According to ML-r2SCAN, Ba3Pt2Ir (Cmmm) has a plasma frequency ωp of 3.18 eV.
At the ML-r2SCAN level, Rh3PtB2 (P-4m2) shows a plasma frequency ωp of 6.25 eV.
According to ML-r2SCAN, Ca2Ta2N3 (C2/m) has a plasma frequency ωp of 2.71 eV.
According to ML-r2SCAN, PrIr2Si2 (Pnma) has a plasma frequency ωp of 3.00 eV.
At the ML-r2SCAN level, SrTmB4AsPt5 (#87) shows a plasma frequency ωp of 3.18 eV.
At the ML-r2SCAN+rVV10 level, CoZr2I (#2) shows a plasma frequency ωp of 1.70 eV.
According to ML-r2SCAN, WCo2Cu (#63) has a plasma frequency ωp of 2.74 eV.
At the ML-r2SCAN level, Ta5NbRu4 (C2/m) shows a plasma frequency ωp of 3.82 eV.